Estimates for ideal, clean interfaces

When the tetragonal CdSiAs2 (101)/cubic TiNiSn (110) interface is calculated with ML-r2SCAN+rVV10, the work of separation W_sep is 1.79 J/m2.